Surrogate-model predictions

We ran ML-estimated HSE06 on a complex of substitutional Zr on the Al site and As substituting for O at nearest-neighbour separation in α-Al2O3 and found that its binding energy (positive if they attract) (As_O(+2) + Zr_Al(+1) → As_O–Zr_Al(+3)) is -0.34 eV.

We ran ML-predicted HSE06 on Fe migration by the vacancy mechanism in HfO2 (Pca21) (polar orthorhombic, on Hf's site, paired with a vacancy of Hf, charge 0) and found that its energy barrier for diffusion (excluding formation) is 2.73 eV.

We ran estimated HSE06 on Zr substituting for B as a nearest neighbour of N substituting for As in cubic BAs (F-43m) and found that its E_B (neutral) is 1.9 eV.

We ran ML-predicted HSE06 on the 1NN complex of one C atom in place of a host Ge atom with one Al atom in place of a host Ge atom in quartz-type GeO2 (remark: shallow levels aren't counted) and found that its charge transition level (+2/+1) below the conduction band minimum is 5.36 eV.

When the C_O-Li_i pair in α-quartz SiO2 is calculated with ML-estimated HSE06, the complex binding energy with E_F at the conduction band's bottom is 1.07 eV.

When a Co_i interstitial paired with a K interstitial in hafnon (HfSiO4) is calculated with ML-estimated HSE06, the binding energy of the neutral pair is 1.83 eV.

When the Br interstitial [-1] in CdTe (zinc-blende) is calculated with ML-estimated r2SCAN, the migration barrier is 0.81 eV.

When the 1NN complex of the Ca-on-In substitution with Zr on the In sublattice in InGaZnO4 (P2/m) (an ordered alloy) is calculated with ML-estimated HSE06, the binding energy (positive if they attract) (Fermi level at the valence band's top) is 0.06 eV.